Surrogate-model predictions

ML-predicted r²SCAN+rVV10 gives Pm-3m AuZn(110) on I4/mmm Sm2O2Te(103) (remark: this method failed a lab check: work of separation) a work of separation W<sub>sep</sub> of 0.98 J m-2.
ML-predicted r²SCAN+rVV10 gives RuAl(110) on LiGaO2(100) (β-NaFeO2 structure) (remark: this method failed a lab check: a work of adhesion's change between two substrates) a work of separation W<sub>sep</sub> of 1.91 J m-2.
ML-predicted r²SCAN+rVV10 predicts that hexagonal Tm(0001) grown on body-centered tetragonal In(101) has a work of separation W<sub>sep</sub> of 2.4 J m-2.
ML-predicted r²SCAN+rVV10 gives α-Ti<sub>3</sub>AlC<sub>2</sub>(0001) grown on hexagonal MnSb(10-11) a work of separation W<sub>sep</sub> of 3.45 J m-2.
ML-predicted r²SCAN+rVV10 predicts that TiN(001)/WO<sub>3</sub>(001) (monoclinic tungsten trioxide structure) (remark: this method failed a lab check: a work of adhesion's change between two substrates) has a work of separation W<sub>sep</sub> of 1.29 J m-2.
ML-predicted r²SCAN+rVV10 predicts that hexagonal Ru(0001) grown on cubic HfO<sub>2</sub>(111) (remark: this method failed a lab check: work of separation) has a work of separation W<sub>sep</sub> of 1.41 J m-2.
ML-predicted r²SCAN+rVV10 gives hexagonal Zr(0001) grown on rhombohedral Bi<sub>2</sub>Te<sub>2</sub>Se(0001) (remark: this method failed a lab check: work of separation) a work of separation W<sub>sep</sub> of 1.67 J m-2.
ML-predicted r²SCAN+rVV10 predicts that Fm-3m YSe(100) on Fm-3m Pd(110) has a work of separation W<sub>sep</sub> of 3.39 J m-2.
ML-predicted r²SCAN+rVV10 predicts that tetragonal Ir<sub>3</sub>Si(101) grown on monoclinic Nb<sub>2</sub>Se(100) has a work of separation W<sub>sep</sub> of 3.18 J m-2.
ML-predicted r²SCAN+rVV10 gives cubic PtAl(111) grown on cubic Ge(111) (remark: this method failed a lab check: work of separation) a work of separation W<sub>sep</sub> of 2.83 J m-2.
ML-predicted r²SCAN+rVV10 gives orthorhombic SrN<sub>6</sub>(001) grown on hexagonal YCuO<sub>2</sub>(11-22) a work of separation W<sub>sep</sub> of 0.92 J m-2.
ML-predicted r²SCAN+rVV10 predicts that P4/nmm ZrSiSe(001) on P63mc MgTe(10-10) (remark: this method failed a lab check: work of separation) has a work of separation W<sub>sep</sub> of 0.3 J m-2.
ML-predicted r²SCAN+rVV10 predicts that P63/mmc Ru(0001) on P6/mmm NbAu2(11-20) has a work of separation W<sub>sep</sub> of 4.39 J m-2.
ML-predicted r²SCAN+rVV10 gives cubic CoSi(100) grown on hexagonal Dy(0001) a work of separation W<sub>sep</sub> of 3.62 J m-2.
ML-predicted r²SCAN+rVV10 gives cubic ZrN(100) grown on tetragonal TiAl(001) a work of separation W<sub>sep</sub> of 3.12 J m-2.
ML-predicted r²SCAN+rVV10 gives cubic YB<sub>12</sub>(111) grown on rutile IrO<sub>2</sub>(101) a work of separation W<sub>sep</sub> of 4.09 J m-2.
ML-predicted r²SCAN+rVV10 predicts that monoclinic Pd<sub>7</sub>Se<sub>2</sub>(100) grown on hexagonal ZrNi<sub>3</sub>(0001) has a work of separation W<sub>sep</sub> of 3.48 J m-2.
ML-predicted r²SCAN+rVV10 gives cubic HoTl(100) grown on layered antiperovskite Na<sub>4</sub>OI<sub>2</sub>(001) (remark: this method failed a lab check: work of separation) a work of separation W<sub>sep</sub> of 0.48 J m-2.
ML-predicted r²SCAN+rVV10 gives tetragonal AlGaAs<sub>2</sub>(100) [zincblende (110)] grown on rock-salt NiO(100) a work of separation W<sub>sep</sub> of 0.93 J m-2.
ML-predicted r²SCAN+rVV10 gives hexagonal Sr(0001) grown on cubic Nb<sub>3</sub>Ge(100) a work of separation W<sub>sep</sub> of 1.91 J m-2.
ML-predicted r²SCAN+rVV10 gives hexagonal Mg(10-11) grown on cubic GaAs(100) (remark: this method failed a lab check: work of separation) a work of separation W<sub>sep</sub> of 1.32 J m-2.
ML-predicted r²SCAN+rVV10 predicts that hexagonal TiSe(10-10) grown on rhombohedral PtTe(0001) has a work of separation W<sub>sep</sub> of 0.49 J m-2.
ML-predicted r²SCAN+rVV10 gives hexagonal Hf(0001) grown on cubic GaSb(111)A (remark: this method failed a lab check: work of separation) a work of separation W<sub>sep</sub> of 2.46 J m-2.
ML-predicted r²SCAN+rVV10 gives γ′-Cu<sub>3</sub>Al(001) grown on orthorhombic Y<sub>4</sub>C<sub>5</sub>(110) a work of separation W<sub>sep</sub> of 2.08 J m-2.
ML-predicted r²SCAN+rVV10 gives tetragonal WB(001) grown on cubic LiZn(111) a work of separation W<sub>sep</sub> of 2.12 J m-2.
ML-predicted r²SCAN+rVV10 predicts that trigonal Te(10-10) grown on trirutile MgSb<sub>2</sub>O<sub>6</sub>(100) has a work of separation W<sub>sep</sub> of 0.41 J m-2.
ML-predicted r²SCAN+rVV10 gives cubic YSe(100) grown on rock-salt ThSe(100) a work of separation W<sub>sep</sub> of 1.21 J m-2.
ML-predicted r²SCAN+rVV10 predicts that I4/mmm VNi3(001) on P6/mmm HfB2(10-11) has a work of separation W<sub>sep</sub> of 4.85 J m-2.
ML-predicted r²SCAN+rVV10 predicts that C15 NdPt<sub>2</sub>(110) grown on cubic LaPt<sub>2</sub>(110) has a work of separation W<sub>sep</sub> of 3.54 J m-2.
ML-predicted r²SCAN+rVV10 gives α2-Ti<sub>3</sub>Al(0001) grown on trigonal Ti<sub>2</sub>O(0001) a work of separation W<sub>sep</sub> of 4.62 J m-2.
ML-predicted r²SCAN+rVV10 predicts that Pm-3n Nb3Te(110) on P42/n Nb3Si(110) has a work of separation W<sub>sep</sub> of 4.78 J m-2.
ML-predicted r²SCAN+rVV10 gives hexagonal WC(10-10) grown on tetragonal V<sub>3</sub>B<sub>2</sub>(201) a work of separation W<sub>sep</sub> of 5.63 J m-2.